## Ca3PdGe3 (Cmcm)
ML-r2SCAN meta-GGA results
Drude plasma frequency: 2.78 eV

## (210) Zr3HfSi8 surface (Pmm2)
ML-DFT-LDA results
surface energy σ: 1.90 J m⁻²